Estimates, from a fitted model

compound | ML-estimated average atomic volume [Å³/atom]
Ca2O16Si7: 11.5
Li2MoH6C4O11: 10.5
CsDy₂Ag₃S₅: 24
Nd₃Ni₂O₁₄Sb₃: 12.3
SnHgWS4: 24
GdInFe: 21
HfTe: 23
Al₄Ni₁₅: 11.3
Sm0.99Gd0.01Pt3C: 15.6
Sr3Si2O7: 14.9
Os₀.₇₅Fe₀.₂₅: 13.4
Rb₂ScTlCl₆: 32
RbHCSN₄: 15.8
monoclinic Ag₂CSBrNO₄ (C2/c): 16.4
LiHoV₄O₁₂: 13.0
Ta₂NiTe₄Se₂: 24